Estimated by a model fitted to DFT

## NiTe2(0001)/MgBr2(0001) stack
ML-predicted r2SCAN+rVV10 results
remark: this method failed a lab check: work of separation
work of separation W_sep: 0.25 J/m²